Properties predicted by machine learning for known or invented materials.

| Formula | Symmetry | Case | Theory | Surface energy per unit area [J/m²] |
|---|---|---|---|---|
| Fe2Co3 | R-3m | (01-12) surface | ML-DFT-r2SCAN | 2.71 |